These calculated values have been blurred a little, so none is exact

orthorhombic Si2N2O, complex of an Al_Si substitution and a B_Si substitution by approximate HSE06 → E(+1/0) − E_VBM 0.38 eV